Values estimated by a neural network for real and hypothetical materials (not simulated directly):

Formula; Symmetry; System; Method; Remark; Result
monoclinic Sr₃Mo₂O₉; C2/c; -; ML-DFT-HSE06; without LO-TO splitting; maximum zone-center phonon frequency (no LO-TO splitting) 900 1/cm
amorphous Y0.9Si0.1O1.33N0.15 on 4H-SiC; -; -; ML-r2SCAN with hybrid band edges; "a learned potential made the glass; this method failed a lab check"; conduction band offset (insulator relative to the semiconductor) 0.30 eV
trigonal Ag₂BiAlO₄; P-3m1; -; ML-DFT-r2SCAN; without LO-TO splitting; maximum zone-center phonon frequency (no LO-TO splitting) 675 1/cm
hexagonal Ti₃In; P6₃/mmc; -; ML-r2SCAN+rVV10; -; shear elastic modulus 54 GPa
Sn-terminated SrSnO₃ (010)/Cr (110) interface; -; -; ML-r2SCAN+rVV10 with HSE06 band edges; -; n-SBH 0.17 eV
amorphous Ga5As4S91; -; -; ML-DFT-HSE06; a learned potential made the glass; predicted band gap E_g excluding band-tail states 2.88 eV
monoclinic W(AsO₄)F; C2/c; (11-1) slab, from the bulk band edges; ML-r2SCAN+U; -; E_vac − E_VBM 8.62 eV
orthorhombic Sc₅B₆; Cmmm; (010) slab; ML-DFT-r2SCAN; -; adsorption energy of NH₃ calculated with the r²SCAN functional -1.17 eV
hexagonal Er₃CuLi₃Ge₂; P-62m; (20-21) slab; ML-DFT (LDA); -; surface formation energy 1.25 J/m^2
triclinic Eu₄Y₈Al₃Cu₃Ge₆F₆; P-1; (10-1) slab; ML-DFT-r2SCAN; -; E_vac − E_F 2.95 eV
hexagonal ErMgIn; P-62m; (11-21) slab; ML-DFT-r2SCAN; -; surface formation energy 1.12 J/m^2
monolayer GeSe on Ca2N; -; -; ML-r2SCAN+rVV10 with HSE06 band edges; this method failed a lab check; n-SBH 0.83 eV
Ta2RuPtSn2; I-42d; Co on Sn's site; ML-DFT-HSE06; further charges may be stable; trap level E_t − E_v (0/−) 0.45 eV
monoclinic MgAg₃Ga; P2₁/c; -; ML-DFT-r2SCAN; -; plasma frequency 5.46 eV
amorphous SiO2/HfO2 with an oxide layer of 50% Al and 50% In; -; -; ML-DFT-r2SCAN; "a learned potential made the glass; this method failed a lab check; the HfO2 is largely crystalline"; V_th shift -0.015 V
a-Si₀.₆₅Al₀.₂₉Y₀.₀₆OxNy (N/(N+O) = 0.31); -; -; ML-DFT-r2SCAN; a learned potential made the glass; ΔE_form -2.36 eV atom⁻¹